Task: estimate the ML-DFT (r2SCAN) result for tetragonal SnMo₂Y₂ (P4/mbm).
Answer: plasma energy ħω_p 2.93 eV

Task: estimate the ML-DFT (r2SCAN) result for C and Zr on each other's sites in monoclinic Ta₈Zr₃C₇ (C2/m) (charge: 0).
Answer: ΔE for site exchange of a nearby atom pair 11.83 eV

Q: What does ML-DFT (r2SCAN) give for the RhPb/AlAs(110) metal-semiconductor junction?
A: The areal energy density of the interface is 0.56 J/m^2.

Q: What does an ML model of the study of adsorption in HSE06 (starting from r2SCAN's structures) give for the (011) facet of monoclinic Ba₃As₂O₈ (P2₁/c)?
A: The E_ads of OH (HSE06) is 2.02 eV.

Q: What does ML-r2SCAN+rVV10 with HSE06 band edges give for cubic Rb₂Te(111) covered by trigonal La₂O₃(0001)?
A: The valence band lineup (La₂O₃ measured from Rb₂Te) is -1.69 eV.

Task: estimate the ML-r2SCAN+rVV10 result for ZrC(001) with a Ta(110) overlayer (remark: this method failed a lab check).
Answer: separation work 3.46 J/m^2

Q: What does ML-r2SCAN+rVV10 give for HgOsCl6 (C2/c)?
A: The valence-band hole effective mass is 4.6 m₀.

Task: estimate the ML-DFT (r2SCAN) result for the (011) surface of MoNi2B4 (Immm).
Answer: CO adsorption energy (r2SCAN) -1.68 eV

Task: estimate the ML-r2SCAN with HSE06 band edges result for W_Ta in trigonal CsTa₃O₁₂Se₂ (P3̄m1) (remark: further charges may be stable).
Answer: (+/0) CTL above the VBM 3.43 eV

Q: What does ML-r2SCAN+rVV10 give for the cubic TaIr₃(100)/hexagonal AgCoO₂(101̄0) interface (remark: this method failed a lab check)?
A: The ideal work of separation (W_sep) is 2.98 J/m^2.

Task: estimate the ML-DFT (r2SCAN) result for tetragonal InCr₂Ti₄Ge (P4̄m2).
Answer: formation energy from the elements -0.22 eV per atom

Task: estimate the ML-HSE06 on a learned potential's paths result for Sr diffusion via vacancies in monoclinic AgSr₂SbO₆ (P2₁/c) (ion charge: 3, path: the easiest).
Answer: migration energy ΔEm 1.96 eV